Output of a DFT surrogate (not first-principles results).

ML-r2SCAN+U run on rhombohedral Nd2Lu3W4O18 (R3m) finished: orientation-averaged linear expansion coefficient α(300 K) = 5.8 ×10⁻⁶ K⁻¹
ML-r2SCAN+rVV10 run on amorphous silicon-arsenic-tellurium (51 at.% Si, 17 at.% As and 32 at.% Te) (remark: a learned potential made the glass) finished: formation energy per atom = 0.07 eV per atom
ML-HSE06 run on monoclinic LiKAu2Ti2O6 (C2/m) finished: estimated energy gap = 2.29 eV
ML-r2SCAN run on orthorhombic VCo6Ga5 (Cmmm) finished: unscreened plasma frequency = 3.16 eV
ML-r2SCAN+rVV10 run on ML ZrS3/Ir(100) interface finished: unrelaxed work of separation W_sep = 3.20 J m⁻²
ML-r2SCAN run on body-centered cubic Nb, tantalum dissolved at low concentration finished: impurity solution energy relative to its pure element = -0.01 eV
ML-r2SCAN+rVV10 run on amorphous As60Se40 (remark: a learned potential made the glass) finished: gravimetric density = 4.50 g/cc
ML-r2SCAN run on tetragonal Ca2ScIr2 (I4/mmm), interchange of one Sc atom and one Ir atom, charge: 0 finished: energy cost of swapping two nearby atoms = 2.47 eV
ML-r2SCAN+U run on cubic Fr2RbMoF6 (Fm-3m) (remark: without LO-TO splitting) finished: highest Γ-point phonon frequency = 518 cm^-1
ML-r2SCAN+rVV10 run on monoclinic B15H10O6Zn (P2/c) finished: formation energy per atom = -0.72 eV per atom
ML-r2SCAN run on orthorhombic Sr2CuTiS5 (Cmc2_1) finished: bulk elastic modulus = 50.9 GPa
ML-HSE06 run on monoclinic Ba3In2Se6 (C2/c), (010)-oriented surface, from the bulk band edges finished: IP = 4.66 eV
ML-r2SCAN run on NbSi2 on CdSe(000-1) finished: specific interface energy γi = 1.40 J m⁻²
ML-r2SCAN run on orthorhombic Ca6AgGa2 (Immm) finished: formation energy per atom = -0.29 eV per atom
ML-HSE06 run on trigonal Ca8Ga2I3Cl3 (P-3m1) finished: estimated energy gap = 0.06 eV
ML-r2SCAN+rVV10 run on triclinic K4Y3Ag7Sn2I18Br6 (P-1) finished: mh = 1.80 m₀
ML-HSE06 + SOC run on In0.25Al0.4375Ga0.3125N/InxAl1−xN (x = 0.3125) heterojunction on ZnO(0001) (remark: this method failed a lab check) finished: valence band offset of In0.25Al0.4375Ga0.3125N with respect to In0.3125Al0.6875N = 0.00 eV
ML-r2SCAN+rVV10 with HSE06 band edges run on SrMoO4(001)–Ba(110) interface finished: n-type barrier height = 0.37 eV
ML-r2SCAN run on tetragonal Tc8Co (I4/mmm), (211)-oriented surface finished: E_vac − EF = 4.42 eV
ML-r2SCAN run on Cr3Al/amorphous ZrO2 stack, with 4.5 O/nm² at the interface (remark: a learned potential made the glass; this method failed a lab check) finished: WF_eff = 4.13 eV
ML-r2SCAN run on Ni6Au11As7 (P21) finished: formation energy per atom = -0.05 eV per atom
ML-r2SCAN+rVV10 with HSE06 band edges run on ML BiOI/Mg(0001) interface (remark: this method failed a lab check) finished: n-type barrier height = -0.56 eV
ML-HSE06 run on tetragonal AgSb2F11 (I4/mcm) finished: estimated energy gap = 3.70 eV
ML-r2SCAN run on hexagonal Ca3(BO3)As (P6_3/mmc), 300 K finished: kL (no isotope scattering) = 3.19 W/m-K